Task: estimate the ML-r2SCAN+rVV10 and r2SCAN result for Ag₅B₄As₁₈P₆S₃ [P2₁/c, monoclinic].
Answer: polaron effective mass m*_p (electron) 0.59 m0

Q: What does ML-r2SCAN+rVV10 and r2SCAN give for Al₂Ge₃Pb₂Se₃ [Pm, monoclinic]?
A: The polaron effective mass m*_p (electron) is 0.317 m0.

Q: What does ML-r²SCAN give for Zn2OS [I-42d]?
A: The polaron effective mass m*_p (electron) is 0.207 m0.

Q: What does ML-r²SCAN give for BeZnSeS [C2, monoclinic]?
A: The polaron effective mass m*_p (electron) is 0.340 m0.

Q: What does ML-r²SCAN give for La₂Sb₃O₉H₃ [Pnma, orthorhombic]?
A: The polaron effective mass m*_p (electron) is 2.42 m0.

Task: estimate the ML-r²SCAN result for SnGeSi₂ [I4̄2d, tetragonal].
Answer: polaron effective mass m*_p (electron) 0.293 m0

Task: estimate the ML-r²SCAN result for Li2PdTh2 [P-3m1].
Answer: polaron effective mass m*_p (electron) 0.83 m0

Q: What does ML-r²SCAN give for K₃Nb₃O₆(LaO₃)₂ [P31m, trigonal]?
A: The polaron effective mass m*_p (electron) is 2.64 m0.

Q: What does ML-r²SCAN give for Sm₂MgS₄ [Fd3̄m, cubic]?
A: The polaron effective mass m*_p (electron) is 0.60 m0.

Q: What does ML-r²SCAN give for In₅P₃Te₃ [Cm, monoclinic]?
A: The polaron effective mass m*_p (electron) is 0.078 m0.

Q: What does ML-r²SCAN give for ZrSn4O10 [P-1]?
A: The polaron effective mass m*_p (electron) is 0.372 m0.

Task: estimate the ML-r2SCAN+rVV10 and r2SCAN result for CaBa2As2 [P-3m1].
Answer: polaron effective mass m*_p (electron) 0.49 m0

Q: What does ML-r²SCAN give for Rb₂IrH₇ [C2/c, monoclinic]?
A: The polaron effective mass m*_p (electron) is 2.75 m0.

Q: What does ML-r²SCAN give for CaBiO(PO₄) [P1̄, triclinic]?
A: The polaron effective mass m*_p (electron) is 3.45 m0.

Q: What does ML-r²SCAN give for ScTaZnPoO7 [P-1]?
A: The polaron effective mass m*_p (electron) is 3.00 m0.

Task: estimate the ML-r²SCAN result for Na₂AlInP₅ [C2/m, monoclinic].
Answer: polaron effective mass m*_p (electron) 0.65 m0

Q: What does ML-r²SCAN give for Ca₂Y₃Sb₃O₁₄ [R3̄m, rhombohedral]?
A: The polaron effective mass m*_p (electron) is 0.65 m0.

Q: What does ML-r²SCAN give for LaMgN₃ [P1, triclinic]?
A: The polaron effective mass m*_p (electron) is 1.39 m0.

Task: estimate the ML-r²SCAN result for Nb₄MoO₁₃ [Pm, monoclinic].
Answer: polaron effective mass m*_p (electron) 1.77 m0

Q: What does ML-r2SCAN+rVV10 and r2SCAN give for TaSiTe₄I₃ [Cmcm, orthorhombic]?
A: The polaron effective mass m*_p (electron) is 0.75 m0.

Q: What does ML-r²SCAN give for Sr₃GaN₃ [P4₂/mbc, tetragonal]?
A: The polaron effective mass m*_p (electron) is 0.333 m0.

Task: estimate the ML-r2SCAN+rVV10 and r2SCAN result for Bi₂Mg₁₀Te₇ [Cmc2₁, orthorhombic].
Answer: polaron effective mass m*_p (electron) 0.224 m0

Q: What does ML-r2SCAN+rVV10 and r2SCAN give for SiICl₂ [C2/m, monoclinic]?
A: The polaron effective mass m*_p (electron) is 1.85 m0.

Q: What does ML-r²SCAN give for CaGd₂SnMoS₉ [Pbam, orthorhombic]?
A: The polaron effective mass m*_p (electron) is 0.90 m0.

Q: What does ML-r²SCAN give for La₂OTe₂ [P2₁/c, monoclinic]?
A: The polaron effective mass m*_p (electron) is 2.20 m0.

Q: What does ML-r²SCAN give for K₂Si₂S₅ [Cmcm, orthorhombic]?
A: The polaron effective mass m*_p (electron) is 3.09 m0.

Q: What does ML-r²SCAN give for BaAl₂S₄ [Cccm, orthorhombic]?
A: The polaron effective mass m*_p (electron) is 1.06 m0.

Q: What does ML-r2SCAN+rVV10 and r2SCAN give for Fr₂SCl₆ [Fm3̄m, cubic]?
A: The polaron effective mass m*_p (electron) is 1.20 m0.

Q: What does ML-r²SCAN give for CsSnF5 [P4/mmm]?
A: The polaron effective mass m*_p (electron) is 2.58 m0.

Task: estimate the ML-r²SCAN result for PrHO [P4/nmm, tetragonal].
Answer: polaron effective mass m*_p (electron) 0.75 m0

Q: What does ML-r²SCAN give for CaBiAlB₂O₇ [Cm, monoclinic]?
A: The polaron effective mass m*_p (electron) is 1.93 m0.

Q: What does ML-r2SCAN+rVV10 and r2SCAN give for SrAl₃In₈As₄P₇ [P3̄m1, trigonal]?
A: The polaron effective mass m*_p (electron) is 0.141 m0.